Machine-learning estimates, not calculations

monoclinic hafnia (#14), pair made of substitutional C on the Hf site and substitutional Nb on the Hf site (C(Hf)–Nb(Hf)); ML-HSE06; binding energy of the complex for neutral pair from neutral constituents (positive means attraction): 0.4 eV